Rough figures, taken from calculations and perturbed at random.

For Se on Si's site next to interstitial H in diamond cubic Si (Fd-3m), the approximate hybrid DFT (HSE06) complex binding energy (neutral pair from neutral constituents, positive = bound) is 2.27 eV.
Based on approximate DFT (r2SCAN), the (+3/0) level relative to the valence band maximum for As on N's site next to Mg on Ga's site in wurtzite GaN (P63mc) (remark: As_N–Mg_Ga(+3) has rearranged away from the named sites; As_N–Mg_Ga can rearrange into a lower defect) is estimated at about 0.03 eV.
Q: What is the approximate hybrid DFT (HSE06) impurity energy in bulk germanium relative to bulk silicon for S in place of Ge or Si at the interface of Ge on Si(110) (1.59×10¹⁴ per cm²)? A: -0.42 eV.
The approximate hybrid DFT (HSE06) data give the complex binding energy (neutral pair from neutral constituents, positive = bound) for the (Ca_Y–v_O) defect complex in C-type Y₂O₃ as about 4.0 eV.
The approximate r²SCAN with HSE06 band edges number for the Ec − EF at the interface of Mo₂S₃ on top of GaSb(110) (remark: this method failed its lab check) is about 0.8 eV.
This section concerns migration of the Cu_Ta–v_Ta pair in bcc Ta (Im3̄m), whose migration barrier for 3D percolation in approximate DFT (r2SCAN) is about 1.36 eV.
The approximate hybrid DFT (HSE06) result for the energy difference ΔE (substitutional site in the 3rd Si atomic plane minus main interfacial site) of substitutional Bi on the Si site at the GaP/Si(001) interface (at a coverage of 1.69 × 10¹⁴ atoms cm⁻²) is about 0.01 eV.
For reference, the approximate hybrid DFT (HSE06) metastable (-3/-4) level's depth below the conduction band minimum for the (Ga_Al–Oᵢ) defect complex in α-Al₂O₃ (remark: some electrons of Ga_Al–O_i(-4) may be the host's own; Ga_Al–O_i(-4) may not be converged) is 1.27 eV.
Approximate DFT (r2SCAN) | Ga in Ti at 750 K | free energy of solute segregation to grain boundaries | -0.1 eV
The approximate r²SCAN+rVV10 with HSE06 band edges valence band lineup (bottom layer measured from the top layer) for a bilayer with WSeS on top of Mo₀.₅W₀.₅Se₂ (remark: this method failed a lab check: barrier for holes) is 0.3 eV.
With exchange and correlation described by approximate DFT (r2SCAN), the migration barrier ΔEm in all three dimensions (upper limit) for interstitial Be (Beᵢ) diffusion in α-quartz GeO₂ (P3₁21, charge state +2) is about 1.30 eV.
Density functional theory with approximate r²SCAN with HSE06 band edges puts the EF − Ev at the interface for Ca₅Si₃ on top of Si(111), with segregated Te (remark: this method failed its lab check) at about 1.38 eV.
